NbLu14Ni [Amm2, orthorhombic] by ML-r2SCAN -> resistivity × MFP along the best axis 26.3 ×10⁻¹⁶ Ω m²
Y3Ni2Nb2 [Immm] by ML-r2SCAN -> resistivity × MFP along the best axis 11.5 ×10⁻¹⁶ Ω m²
Sr5Au2Al3Sn [P-6m2, hexagonal] by ML-r2SCAN -> resistivity × MFP along the best axis 27.9 ×10⁻¹⁶ Ω m²
Au2NiRh [Fmmm] by ML-r2SCAN -> resistivity × MFP along the best axis 8.6 ×10⁻¹⁶ Ω m²
Ba6TeZr2 [C2/m, monoclinic] by ML-r2SCAN+rVV10 -> resistivity × MFP along the best axis 42.0 ×10⁻¹⁶ Ω m²
Sr15InNi8Bi3Pd5 [I4/mcm, tetragonal] by ML-r2SCAN -> resistivity × MFP along the best axis 38.8 ×10⁻¹⁶ Ω m²
Pd3Cu3Al2 [P6/mmm, hexagonal] by ML-r2SCAN -> resistivity × MFP along the best axis 10.3 ×10⁻¹⁶ Ω m²
BaCu2Ga2 [P21/m] by ML-r2SCAN -> resistivity × MFP along the best axis 13.1 ×10⁻¹⁶ Ω m²
ScHf3V2 [P-62m, hexagonal] by ML-r2SCAN -> resistivity × MFP along the best axis 22.2 ×10⁻¹⁶ Ω m²
Y2PtIn3 [P-6] by ML-r2SCAN -> resistivity × MFP along the best axis 14.6 ×10⁻¹⁶ Ω m²
Sc2MgFeO [P4/mmm, tetragonal] by ML-r2SCAN -> resistivity × MFP along the best axis 16.2 ×10⁻¹⁶ Ω m²
Y10Bi3Pd2Se10 [C2/m] by ML-r2SCAN+rVV10 -> resistivity × MFP along the best axis 39.8 ×10⁻¹⁶ Ω m²
SrPd2CaAl [Imm2, orthorhombic] by ML-r2SCAN -> resistivity × MFP along the best axis 11.6 ×10⁻¹⁶ Ω m²
MnNi2Pd3ClO12 [C2/c, monoclinic] by ML-r2SCAN+U -> resistivity × MFP along the best axis 70 ×10⁻¹⁶ Ω m²
Sc5Se4 [R-3m, rhombohedral] by ML-r2SCAN -> resistivity × MFP along the best axis 24.4 ×10⁻¹⁶ Ω m²
americium [P63/mmc, hexagonal] by ML-r2SCAN -> resistivity × MFP along the best axis 20.1 ×10⁻¹⁶ Ω m²
Sr3CuSb5 [P63/mcm, hexagonal] by ML-r2SCAN+rVV10 -> resistivity × MFP along the best axis 16.1 ×10⁻¹⁶ Ω m²
Mg7ScZn3In2Au2 [Pm] by ML-r2SCAN -> resistivity × MFP along the best axis 13.6 ×10⁻¹⁶ Ω m²
Ca3Pd2 [R-3, rhombohedral] by ML-r2SCAN -> resistivity × MFP along the best axis 26.8 ×10⁻¹⁶ Ω m²
BaAu4MgIn2 [R-3m, rhombohedral] by ML-r2SCAN -> resistivity × MFP along the best axis 11.8 ×10⁻¹⁶ Ω m²
CrRh6Ir [I4/mmm, tetragonal] by ML-r2SCAN -> resistivity × MFP along the best axis 5.45 ×10⁻¹⁶ Ω m²
Zr2Pd8Cu [C2/m, monoclinic] by ML-r2SCAN -> resistivity × MFP along the best axis 16.3 ×10⁻¹⁶ Ω m²
Na2Pd9Hg [P4/mmm, tetragonal] by ML-r2SCAN -> resistivity × MFP along the best axis 10.0 ×10⁻¹⁶ Ω m²
HfPdAu2 [Pmmn, orthorhombic] by ML-r2SCAN -> resistivity × MFP along the best axis 12.2 ×10⁻¹⁶ Ω m²